Approximate values: calculated results with some random noise added.

In the approximate DFT-HSE06 description of a pair made of H at an interstitial site and P replacing Te (H_i–P_Te) in zinc telluride, the pair binding energy (neutral defects, > 0 is attractive) is about 2.48 eV.
The shift in band alignment of GaP with respect to silicon for O as an interstitial at the interface of GaP on Si(001) (0.84×10¹⁴ per cm²), according to approximate DFT-r2SCAN, is 0.00 eV.
Density functional theory with approximate DFT-HSE06 puts the pair binding energy (Fermi level at the valence band maximum, > 0 is attractive) for Ca on La's site next to a vacancy of La in rhombohedral LaAlO3 (R-3c) (remark: the host may rearrange around Ca_La–v_La(+1); a lower state of Ca_La–v_La(+1) may be missing) at about 1.11 eV.
Approximate DFT-HSE06 | a pair made of Ti replacing Ga and S replacing O (Ti_Ga–S_O) in β-gallia | pair binding energy (neutral defects, > 0 is attractive) | about -0.51 eV
Property: mean segregation energy ΔE_seg per point defect; system: a Σ5(210) grain boundary in Co with B in hole 1; approximate LDA (VASP) value: about -2.87 eV.
We report the approximate r²SCAN+rVV10 with HSE06 band edges CBO (Sc2Si2O7 relative to MgPdF6) for the Sc2Si2O7(010)/MgPdF6(21-3-2) heterojunction as 4.57 eV.
Method: approximate DFT-r2SCAN; property: vacancy–solute binding energy (positive values indicate attraction); structure: vacancy-mediated Mn diffusion on the Rh sublattice in metallic rhodium; value: -0.01 eV.
For the VBO (SnS relative to HfSe2) for HfSe2/SnS bilayer (remark: this method failed a lab check: barrier for holes), the approximate r²SCAN+rVV10 with HSE06 band edges value is 0.83 eV.
Density functional theory with approximate DFT-r2SCAN puts the migration energy along [0 0 1] for vacancy-mediated W diffusion on the Ta sublattice in WC-type tantalum mononitride at 3.7 eV.
Modelling Cl on O's site next to Si on Al's site in α-Al2O3 (R-3c) with approximate DFT-r2SCAN, one finds that the lowest energy found relative to the nearest-neighbour configuration for defects 3.56 Å apart in charge state +2 is 0.0 eV.
Note that the approximate PBE0 triple donor level (3+/2+) above E_v for N at an interstitial site (N_i) in monoclinic hafnium dioxide (remark: N_i can rearrange into a lower defect) is about 1.2 eV.
Result for SnSb2Te4/PbI2 bilayer (remark: this method failed a lab check: barrier for holes), approximate r²SCAN+rVV10 with HSE06 band edges level, VBO (PbI2 relative to SnSb2Te4): about -1.58 eV.
